# Values estimated by a neural network for possibly hypothetical materials (not first-principles results)

1. CsVSeO6 (Ima2, orthorhombic), neutral vacancy on the oxygen sublattice (v_O), at the O-rich extreme: ML-r2SCAN meta-GGA E_form 0.86 eV
2. Ba2CeHfAs4 (P2/m): ML-HSE06 hybrid DFT estimated band gap E_g 0.06 eV
3. melt-quenched amorphous (GeO2)0.93(Al2O3)0.07: ML-r2SCAN+rVV10 (remark: a learned potential made the glass) formation energy per atom -1.87 eV per atom
4. ScNiBi (F-43m, cubic), sulfur dopant on a bismuth site (S_Bi): ML-r2SCAN with HSE06 band edges (remark: further charges may be stable) ε(+/0) − E_v 0.21 eV
5. a-Hf91Nb9 (2.433 g/cc): ML-r2SCAN+rVV10 (remark: a learned potential made the glass) modulus of elasticity in tension 91 GPa
6. Cd2SeS (P3m1, trigonal), silicon dopant on a cadmium site (Si_Cd), under the most favorable growth conditions for the defect: ML-r2SCAN+rVV10 with HSE06 band edges (remark: further charges may be stable) energy of defect formation with the Fermi level at the gap centre 0.27 eV
7. (110)-oriented La3Ga5O12 surface (Ia-3d, cubic): an ML model of the study of adsorption in HSE06 (starting from r2SCAN's structures) HSE06-calculated fluorine adsorption energy ΔE_F -0.17 eV
8. Rh(111) on Al-ended Ti3AlC2(0001) (312 MAX structure): ML-r2SCAN+rVV10 (remark: this method failed a lab check) W_sep 4.93 J/m^2
9. film of MgRh on Ge(111): ML-r2SCAN with HSE06 band edges (remark: this method failed a lab check) Schottky barrier Φ_n 0.65 eV
10. film of Fe2B(101) [I4/mcm] on W(100) [Pm-3n]: ML-r2SCAN+rVV10 (remark: this method failed a lab check) W_sep 5.44 J/m^2
11. Ag7Te2 (P21/c, monoclinic): ML-DFT (PBEsol) intrinsic resistivity at 300 K 40.0 micro-ohm cm
12. NbYRh (Amm2, orthorhombic): ML-r2SCAN meta-GGA plasma frequency 2.90 eV
13. (010)-oriented Hf3P surface (Cmmm, orthorhombic): ML-r2SCAN meta-GGA electron work function 4.07 eV
14. Sc2Mn3Ir (C2/m, monoclinic): ML-r2SCAN meta-GGA plasma frequency 2.05 eV
15. Ti6Ge5(010) [Ibam]/GdInO3(100) [Pnma]: ML-r2SCAN+rVV10 with HSE06 band edges (remark: this method failed a lab check; 4f levels left out) Schottky barrier Φ_n 0.84 eV
16. Sr2La2AlAg (P2/m): ML-r2SCAN meta-GGA ΔH_f -0.16 eV per atom
17. (011)-oriented MgCrO4 surface (P21/c, monoclinic): ML-r2SCAN meta-GGA valence band maximum below the vacuum level 8.14 eV
18. Al0.1875Ga0.8125As0.6875Sb0.3125/In0.75Ga0.25P on GaAs(001): ML-HSE06+SOC (remark: this method failed a lab check) conduction band offset E_c(In0.75Ga0.25P) − E_c(Al0.1875Ga0.8125As0.6875Sb0.3125) -0.28 eV
19. Tl2TeSe7 (P42/ncm, tetragonal): ML-r2SCAN+rVV10 estimated band gap E_g 0.71 eV
20. MoCeAl2B2 (Amm2, orthorhombic): ML-r2SCAN meta-GGA shear modulus G 108 GPa
21. Ti2CuAl3 (P63/mmc): ML-r2SCAN meta-GGA ΔH_f -0.43 eV per atom
22. Ru3In2Sb5 (I4/mmm, tetragonal), migration of the indium interstitial, path: the easiest: ML-r2SCAN+rVV10 on a learned potential's paths barrier height for migration 0.61 eV
23. melt-quenched amorphous (Al2O3)0.44(SiO2)0.4(La2O3)0.16: ML-r2SCAN meta-GGA (remark: a learned potential made the glass) formation energy per atom -3.22 eV per atom
24. amorphous In57Mg22Al12Zn9 oxide: ML-r2SCAN+rVV10 (remark: a learned potential made the glass) gravimetric density 5.72 g/cm3